# Learned estimates of DFT results for materials that may not exist (not first-principles results)

When amorphous In27Sb9Ga11Se53 is calculated with ML-r2SCAN+rVV10 (remark: a learned potential made the glass), the energy of formation ΔEf is -0.48 eV atom⁻¹.
When amorphous Mg₃₃.₅Si₁₄.₃O₃₂.₄N₁₉.₈ is calculated with ML-r2SCAN+rVV10 (remark: a learned potential made the glass), the modulus of elasticity in tension is 139 GPa.